Predictions of a model fitted to DFT for possibly hypothetical materials:

Task: estimate the ML-DFT (r2SCAN) result for Ba6VN5 (P6_3/mcm, no. 193) (at 300 K).
Answer: lattice thermal conductivity in 100 nm grains 0.93 W/(m K)

Task: estimate the ML-DFT (r2SCAN) result for YCuO2 (Immm) (at 300 K).
Answer: lattice thermal conductivity in 100 nm grains 7.7 W/(m K)

Task: estimate the ML-DFT (r2SCAN) result for cobalt phosphoselenide (P2_13, no. 198) (at 300 K).
Answer: lattice thermal conductivity in 100 nm grains 16.2 W/(m K)

Q: What does ML-DFT (r2SCAN) give for SnB4S7 (Pmn2_1, no. 31) (at 300 K)?
A: The lattice thermal conductivity in 100 nm grains is 3.14 W/(m K).

Q: What does ML-DFT (r2SCAN) give for Na5NCl2 (Immm, no. 71) (at 300 K)?
A: The lattice thermal conductivity in 100 nm grains is 1.22 W/(m K).

Task: estimate the ML-DFT (r2SCAN) result for Ca3Bi(BO3)3 (R-3, no. 148) (at 300 K).
Answer: lattice thermal conductivity in 100 nm grains 1.15 W/(m K)

Task: estimate the ML-r2SCAN+U+rVV10 result for LiCuO2 (P-4m2, no. 115) (at 300 K).
Answer: lattice thermal conductivity in 100 nm grains 20.8 W/(m K)

Q: What does ML-r2SCAN+U+rVV10 give for VO(CuO4) (P4bm) (at 300 K)?
A: The lattice thermal conductivity in 100 nm grains is 3.06 W/(m K).

Task: estimate the ML-DFT (r2SCAN) result for rubidium tantalate (C2/m, no. 12) (at 300 K).
Answer: lattice thermal conductivity in 100 nm grains 1.58 W/(m K)

Q: What does ML-DFT (r2SCAN) give for CdIn2SnN4 (I-42m, no. 121) (at 300 K)?
A: The lattice thermal conductivity in 100 nm grains is 15.4 W/(m K).

Task: estimate the ML-DFT (r2SCAN) result for KMgAsO4 (Pc, no. 7) (at 300 K).
Answer: lattice thermal conductivity in 100 nm grains 0.99 W/(m K)

Task: estimate the ML-DFT (r2SCAN) result for PbMn4O9 (C2/m, no. 12) (at 300 K).
Answer: lattice thermal conductivity in 100 nm grains 7.6 W/(m K)

Task: estimate the ML-DFT (r2SCAN) result for RaSnN2 (Cmce, no. 64) (at 300 K).
Answer: lattice thermal conductivity in 100 nm grains 1.98 W/(m K)

Q: What does ML-DFT (r2SCAN) give for Pr2Ta2O7F2 (C2/m) (at 300 K)?
A: The lattice thermal conductivity in 100 nm grains is 4.15 W/(m K).

Task: estimate the ML-DFT (r2SCAN) result for Li8PoO6 (R-3, no. 148) (at 300 K).
Answer: lattice thermal conductivity in 100 nm grains 2.26 W/(m K)

Task: estimate the ML-DFT (r2SCAN) result for Al(SO4)F (P-1, no. 2) (at 300 K).
Answer: lattice thermal conductivity in 100 nm grains 5.9 W/(m K)

Task: estimate the ML-DFT (r2SCAN) result for RaTeO3 (C2, no. 5) (at 300 K).
Answer: lattice thermal conductivity in 100 nm grains 0.71 W/(m K)

Task: estimate the ML-r2SCAN+U result for AgZnFeF6 (P42nm) (at 300 K).
Answer: lattice thermal conductivity in 100 nm grains 1.47 W/(m K)

Q: What does ML-DFT (r2SCAN) give for Pb5ZrTi4O15 (Cmm2) (at 300 K)?
A: The lattice thermal conductivity in 100 nm grains is 2.05 W/(m K).

Task: estimate the ML-DFT (r2SCAN) result for Hf7SnO16 (Pc, no. 7) (at 300 K).
Answer: lattice thermal conductivity in 100 nm grains 3.78 W/(m K)

Q: What does ML-DFT (r2SCAN) give for Mg2CdPbSe2S2 (Fmm2) (at 300 K)?
A: The lattice thermal conductivity in 100 nm grains is 1.25 W/(m K).

Task: estimate the ML-DFT (r2SCAN) result for Sm4N2S3 (C2/m, no. 12) (at 300 K).
Answer: lattice thermal conductivity in 100 nm grains 4.5 W/(m K)

Q: What does ML-r2SCAN+U give for MnSbMoO6 (P4_2nm, no. 102) (at 300 K)?
A: The lattice thermal conductivity in 100 nm grains is 7.2 W/(m K).

Task: estimate the ML-r2SCAN+U result for Ni7Ge2Mo2O17 (R3m) (at 300 K).
Answer: lattice thermal conductivity in 100 nm grains 4.7 W/(m K)